Estimates, from a fitted model

# ML-estimated ε_∞; ML-estimated fundamental gap [electron volts]
Fe₂BeSe₂S 8 0.90
MnNi₆P₂PdO₁₄ 4.1 2.30
TlCeS₂ 6.2 1.89
Cr₂Fe₀.₈₂Cu₀.₁₈S₄ 12 0.89
Ag₂TiSO₆ 3.9 2.94
NiMgAs₂O₇ 3.2 4.16
SrK₂Se₂ 3.7 3.21
Cu₀.₀₉Zn₀.₉₁Cr₂S₄ 7.4 1.64
SnCs₂P₂ 5.7 1.69
TlAlTe₂ 10 1.27
Al₄BaO₇ 2.8 6.24
Ag0.8Au0.2Br 4.8 2.29
MgSi₀.₉Ge₀.₁O₃ 2.7 7.68
SbI₅ 7.2 1.55
PrAsS₄ 5.9 2.38
PrYO3 4.2 5.32
YbGd2IO4 4.4 2.89
Ti₂SrSe₂O₁₁ [No. 166] 3.8 2.99
ZnEr₂O₄ 3.6 4.63
Ba2CdSb2 11 0.75
ZnCa₂O₃ 3.7 4.74
PdSe₁.₈₂Te₀.₁₈ 16 0.62
As₀.₄P₀.₆ 12 0.21
Ge₂Sb₂Te₄O 29 0.67
Zn2NiF6 2.2 6.58
In0.86Ga0.14N 6.6 1.18
TiHoO₃ 4.3 1.30
Li₀.₂₅Na₀.₇₅IO₃ 3.2 4.35
Ga₁.₉₇Sb₀.₀₃GeS 10 1.48
CrAlSe₃ 7.2 1.27
Be₀.₈Mg₀.₂Se 5.3 4.03
W₃Cr₂ZnO₁₃ 4.9 2.42